Approximate values from a learned model for known or invented materials (not first-principles results).

With ML-r²SCAN+rVV10, without spin-orbit coupling, over all directions, we obtain for LiMg10O9(OH)F2 (R-3m) a me* of 0.6 m_e.